# Surrogate-model predictions for possibly hypothetical materials

## Pd2GaGe [#31]
ML-r2SCAN+rVV10 results
E_f: -0.52 eV per atom

## Cs2PdS [#63]
ML-vdW-DF3-opt2 results
E_f: -0.74 eV per atom

## sodium tetrahydridogallate (NaGaH4) [#14]
ML-r2SCANh results
E_f: -0.15 eV per atom

## Sc4Zn11Ta [#115]
ML-DFT (r2SCAN) results
E_f: -0.27 eV per atom

## NbBe2N2 [Fmm2]
ML-DFT (r2SCAN) results
E_f: -1.04 eV per atom

## YAlTeS2 [#166]
ML-HSE06+D3 results
E_f: -1.50 eV per atom

## Li3AgPd8O16 [Fd-3m]
ML-DFT (r2SCAN) results
E_f: -0.79 eV per atom

## TiMo2Ga2 [#127]
ML-DFT (r2SCAN) results
E_f: -0.27 eV per atom

## Y2SiGe2 [#12]
ML-DFT (r2SCAN) results
E_f: -0.77 eV per atom

## CaMgZn2O4 [#121]
ML-DFT (r2SCAN) results
E_f: -2.27 eV per atom

## Li6MnCl8 [#139]
ML-r2SCAN+U results
E_f: -1.98 eV per atom

## sodalite-type Ca4Al6O12Te
ML-DFT (r2SCAN) results
E_f: -3.25 eV per atom

## MgCu2Zn2 [I4/mmm]
ML-DFT (r2SCAN) results
E_f: -0.06 eV per atom

## SrMg5S6 [#12]
ML-DFT (r2SCAN) results
E_f: -1.73 eV per atom

## Ba4Zr4Zn6In5Ga5 [#187]
ML-DFT (r2SCAN) results
E_f: -0.43 eV per atom

## Sr5Ga2P6 [#55]
ML-r2SCAN+rVV10 results
E_f: -1.12 eV per atom

## Sc2S2ICl [#25]
ML-r2SCAN+rVV10 results
E_f: -2.11 eV per atom

## PbCu6O2(SeO3)2F5 [#143]
ML-r2SCAN+U+rVV10 results
E_f: -1.20 eV per atom

## Sc4Nb5Ge4N5 [#107]
ML-DFT (r2SCAN) results
E_f: -1.19 eV per atom

## Ba3Mg2Sn6Bi5 [Pmmm]
ML-r2SCAN+rVV10 results
E_f: -0.41 eV per atom

## MoCrSb2 [#194]
ML-DFT (r2SCAN) results
E_f: 0.05 eV per atom

## Cu5Mo2Ir [I4/mmm]
ML-DFT (r2SCAN) results
E_f: 0.09 eV per atom

## Sb2O(SO4) [#141]
ML-r2SCAN+U results
E_f: -1.32 eV per atom

## AuInGa2 [#11]
ML-DFT (r2SCAN) results
E_f: -0.10 eV per atom